Machine-learning estimates, not calculations

crystal & theory & remark & work of separation [J/m²] \\
\hline
cubic NbN(100) on a rhombohedral SrZrN$_2$(10$\bar{1}$4) substrate & ML-r2SCAN+rVV10 & this method failed a lab check: work of separation & 1.19 \\
trigonal SrSb$_2$O$_6$(11$\bar{2}$0) on a trigonal Ge$_2$As$_2$Te$_5$(0001) substrate & ML-r2SCAN+rVV10 & - & 0.38 \\
cubic Ag(110) on a rhombohedral NaHF$_2$(01$\bar{1}$2) substrate & ML-r2SCAN+rVV10 & this method failed a lab check: work of separation & 0.34 \\
Al-terminated Ti$_2$AlN(0001)–Sb(0001) interface & ML-r2SCAN+rVV10 & this method has passed no lab check, and failed one on pairs that react & 0.89 \\
orthorhombic TaB(010) on a monoclinic NbTe$_2$(20$\bar{1}$) substrate & ML-r2SCAN+rVV10 & - & 2.55 \\
cubic LuS(100) on a trigonal Tm$_2$O$_2$S(0001) substrate & ML-r2SCAN+rVV10 & this method failed a lab check: work of separation & 1.96 \\
hexagonal MoP(10$\bar{1}$1) on an orthorhombic CaCl$_2$(100) substrate & ML-r2SCAN+rVV10 & this method failed a lab check: work of separation & 0.8 \\
orthorhombic Hf$_3$AlN(021) on an orthorhombic AlGaN$_2$(010) [wurtzite (10-10)] substrate & ML-r2SCAN+rVV10 & this method failed a lab check: work of separation & 3.35 \\